1. Rb6Cr2Se7 (C2): ML-HSE06+D3 estimated bandgap 1.35 eV
2. gallium scandium phosphide Ga3ScP4 (P-43m, no. 215), interstitial Sc (Sc_i) diffusion, ion charge: 3, path: the easiest: ML-r²SCAN on a learned potential's paths diffusion energy barrier 1.18 eV
3. FrB3O3F2(OH)2 (P21/c, no. 14): ML-r2SCAN meta-GGA valence-band hole effective mass 14.0 mₑ
4. C12H18N2Zn (Pm, no. 6): ML-r²SCAN+rVV10 B_0 11.2 GPa
5. amorphous Y2O3-SiO2-HfO2-In2O3 (27.6 mol% Y2O3, 26.2 mol% HfO2 and 10.3 mol% In2O3, balance SiO2): ML-r²SCAN+rVV10 (remark: a learned potential made the glass) formation energy -3.32 eV per atom
6. junction between Al0.875Ga0.125As0.625P0.375 and InxGa1−xP (x = 0.125), strained to GaAs (110): ML-HSE06 + SOC (remark: this method failed a lab check) valence-band offset (Al0.875Ga0.125As0.625P0.375 minus In0.125Ga0.875P) -0.25 eV
7. Cu-Hg-In-Al compound CuHg2InAl4 (Pmn21, no. 31), neutral Cu vacancy (VCu), Cu-rich: ML-r2SCAN meta-GGA E_form 0.82 eV
8. lanthanum yttrium oxide (LaYO3) (Ibca, no. 73), neutral O vacancy (VO), O-rich: ML-r2SCAN meta-GGA E_form 6.78 eV
9. junction between InAs1−xPx (x = 0.4375) and HgxMg1−xS (x = 0.5), strained to InP (110): ML-HSE06 + SOC (remark: this method failed a lab check) conduction-band offset (Hg0.5Mg0.5S minus InAs0.5625P0.4375) -0.10 eV
10. β-Al0.75Ga1.25O3/β-Al1.5In0.25Ga0.25O3 on β-Al0.25Ga1.75O3(010): an ML model of a dielectric-dependent hybrid + SOC (remark: this method failed a lab check) conduction-band offset (β-Al1.5In0.25Ga0.25O3 minus β-Al0.75Ga1.25O3) 0.18 eV
11. Ti4GeN2 (Cmcm, no. 63), Ge_Ti–Ti_Ge double antisite, charge: 0: ML-r2SCAN meta-GGA site-exchange energy for two neighboring atoms 4.98 eV
12. magnesium terbium titanium nitride MgTb2TiN4 (Pmn21, no. 31): ML-HSE06 hybrid DFT (remark: 4f levels left out) estimated bandgap 2.86 eV
13. Hf-Sc compound HfSc (Immm, no. 71), (123) slab: ML-DFT-LDA surface energy σ 1.73 J m-2
14. amorphous SiO2-P2O5-B2O3-BaO (21.1 mol% P2O5, 15 mol% B2O3 and 6.8 mol% BaO, balance SiO2): ML-r²SCAN with HSE06's shift (remark: a learned potential made the glass; this method failed a lab check) estimated optical gap E_opt from Tauc extrapolation 7.46 eV
15. junction between InxGa1−xAs (x = 0.6875) and InAs1−xPx (x = 0.5625), strained to InAs0.625P0.375 (001): ML-HSE06 + SOC (remark: this method failed a lab check) valence-band offset (In0.6875Ga0.3125As minus InAs0.4375P0.5625) 0.23 eV
16. CdHf(AsO4)2 (I-4m2): ML-r2SCAN meta-GGA B_0 162 GPa
17. BiFe3O6 (Pbcm), (010) surface: an ML model of the study of adsorption in HSE06 (starting from r²SCAN's structures) E_ads of H2O (HSE06) -0.73 eV
18. junction between In0.25Al0.1875Ga0.5625N and InxGa1−xN (x = 0.125), strained to GaN (10−10): ML-HSE06 + SOC (remark: this method failed a lab check) valence-band offset (In0.25Al0.1875Ga0.5625N minus In0.125Ga0.875N) -0.04 eV
19. potassium arsenide (K3As) (P63cm, no. 185): ML-r2SCAN meta-GGA m_e* 0.177 mₑ
20. junction between β-(AlxGa1−x)2O3 (x = 0.375) and β-Al0.5In0.25Ga1.25O3, strained to β-Al0.5Ga1.5O3 (010): an ML model of a dielectric-dependent hybrid + SOC (remark: this method failed a lab check) valence-band offset (β-Al0.75Ga1.25O3 minus β-Al0.5In0.25Ga1.25O3) -0.10 eV
21. junction between NaxAg1−xNbO3 (x = 0.5) and KNbO3, strained to YGa0.75Lu0.25O3 (001): an ML model of a dielectric-dependent hybrid + SOC (remark: this method failed a lab check) valence-band offset (Na0.5Ag0.5NbO3 minus KNbO3) 0.76 eV
22. Tb-Mo-Ru compound Tb2MoRu3 (P63/mmc, no. 194), interstitial Mo (Mo_i) diffusion, path: the easiest: ML-r²SCAN on a learned potential's paths diffusion energy barrier 0.67 eV
23. ScGe in contact with GaP(110): ML-r²SCAN with HSE06 band edges (remark: this method failed a lab check) Schottky barrier height for electrons 1.07 eV
24. nickel palladium bromide NiPdBr6 (P-31c, no. 163): ML-r²SCAN+U+rVV10 m_e* 3.5 mₑ
25. junction between AlAs1−xSbx (x = 0.75) and In0.3125Ga0.6875As0.9375Sb0.0625, strained to GaAs (001): ML-HSE06 + SOC (remark: this method failed a lab check) conduction-band offset (In0.3125Ga0.6875As0.9375Sb0.0625 minus AlAs0.25Sb0.75) -0.28 eV
26. NiSbO(PO4) (P-1, no. 2): ML-GW (G0W0 from HSE06) estimated bandgap 5.23 eV
27. CsFe2Cl7 (P2/c): ML-r²SCAN+U+rVV10 B_0 13.2 GPa
28. BeZnSn (P-6m2), (11-22) surface: ML-r2SCAN meta-GGA surface energy σ 0.47 J m-2
29. FeB3F2 (Cmc21): ML-r2SCAN meta-GGA average linear thermal expansivity at T = 300 K 11.8 ppm/K
30. Sr-Li-Ni-Ir compound Sr2Li3Ni5Ir (P2/m, no. 10), (100) slab: an ML model of the study of adsorption in HSE06 (starting from r²SCAN's structures) ΔE_F* (HSE06) -2.39 eV
31. junction between SrHfO3 and K0.5Na0.5Ta0.25Nb0.75O3, strained to SrTiO3 (001): an ML model of a dielectric-dependent hybrid + SOC (remark: this method failed a lab check) valence-band offset (SrHfO3 minus K0.5Na0.5Ta0.25Nb0.75O3) -0.26 eV
32. K6Ag3P3Se4S8 (I41/a, no. 88): ML-HSE06+D3 heat of formation -0.81 eV per atom